Surrogate-model predictions

## monoclinic HfO2 (P21/c), Ba on Hf's site next to interstitial O
surrogate HSE06 results
complex binding energy (Ba_Hf⁰ + O_i⁰ ⇌ (Ba_Hf-O_i)⁰, positive if bound): 1.6 eV

## diamond cubic Si (Fd-3m), interstitial F next to interstitial vanadium (V, which isn't a vacancy)
surrogate HSE06 results
complex binding energy (F_i⁻ + vanadium_i⁺ ⇌ (F_i-vanadium_i)⁰, positive if bound): 1.31 eV

## monoclinic ZrO2 (P21/c), N on O's site next to Sn on Zr's site
ML-estimated HSE06 results
complex binding energy (N_O⁴⁺ + Sn_Zr⁰ ⇌ (N_O-Sn_Zr)⁴⁺, positive if bound): 0.45 eV

## wurtzite AlN, complex of an As-for-Al substitution and a Mg-for-Al substitution (As_Al–Mg_Al)
surrogate HSE06 results
complex binding energy (neutral defects, positive if bound): 3.11 eV

## bixbyite In2O3 (Ia-3), Nb on In's site next to Sn on In's site
ML-HSE06 results
complex binding energy (Fermi level at the conduction band minimum, positive if bound): -0.63 eV

## 4H-SiC (P63mc), Ti on Si's site next to interstitial C
ML-estimated HSE06 results
complex binding energy (Ti_Si⁰ + C_i²⁻ ⇌ (Ti_Si-C_i)²⁻, positive if bound): 1.52 eV

## wurtzite GaN (P6_3mc), complex of a Cl-for-N substitution and a Cr interstitial (Cl_N–Cr_i)
ML-HSE06 results
complex binding energy (Cl_N²⁺ + Cr_i²⁺ ⇌ (Cl_N-Cr_i)⁴⁺, positive if bound): -1.86 eV

## monoclinic HfZrO4 (Pc), complex of an Ag-for-Hf substitution and a Ta-for-Hf substitution (Ag_Hf–Ta_Hf), compositionally ordered alloy
ML-estimated HSE06 results
complex binding energy (Ag_Hf²⁻ + Ta_Hf⁺ ⇌ (Ag_Hf-Ta_Hf)⁻, positive if bound): 0.5 eV

## low quartz (SiO2), complex of an Al-for-Si substitution and a N-for-O substitution (Al_Si–N_O)
ML-predicted HSE06 results
complex binding energy (Fermi level at the valence band maximum, positive if bound): 3.19 eV